# Learned estimates of DFT results for real and hypothetical materials (not first-principles results)

Task: estimate the ML-r²SCAN+D3 result for amorphous germanium-antimony-tellurium-selenium-sulfur (23 at.% Ge, 12 at.% Sb, 31 at.% Te, 7 at.% Se and 27 at.% S) (remark: a learned potential made the glass).
Answer: formation energy -0.1 eV/atom

Task: estimate the ML-r²SCAN with HSE06 band edges result for ErPt3 on 6H-SiC(000-1) (remark: this method failed a lab check; 4f levels left out).
Answer: electron barrier 1.0 eV

Q: What does ML-r2SCAN give for Pt8Co4GaAl7 (space group No. 47)?
A: The bulk modulus is 198 GPa.

Q: What does ML-r2SCAN give for Ru3Tc on amorphous HfO2 (remark: a learned potential made the glass; this method failed a lab check)?
A: The effective work function is 4.3 eV.

Q: What does ML-HSE06 give for Ga7PtFe8Sb8O48 (space group No. 149)?
A: The predicted band gap is 0.1 eV.

Q: What does ML-r2SCAN give for a neutral Zn vacancy in ZnSc2O4 (space group Fd-3m) (Zn-rich)?
A: The formation energy is 6.9 eV.

Q: What does ML-r²SCAN+rVV10 give for ordered Mg0.4Zn0.6Se (space group No. 166)?
A: The predicted band gap is 1.2 eV.

Task: estimate the ML-r2SCAN result for HfCdN2 (space group No. 156).
Answer: hole mass 0.7 m_e

Task: estimate the ML-r2SCAN result for Cu in dilute solid solution in scandium (space group No. 194).
Answer: heat of solution from its element 0.2 eV

Task: estimate the ML-r²SCAN and r²SCAN+rVV10 result for ErScTe3 (space group No. 160).
Answer: static dielectric constant 17

Task: estimate the ML-r²SCAN+rVV10 result for Y2Rb2SiS6 (space group No. 12).
Answer: hole mass 1.1 m_e

Q: What does ML-r²SCAN+U and HSE06 give for Cu3Ba2O5 (space group No. 65)?
A: The static dielectric constant is 13.